Estimated by a model fitted to DFT

wurtzite GaN, Mn(i) with charge +3
functional: ML-estimated r2SCAN
hopping barrier for long-range diffusion: 1.33 eV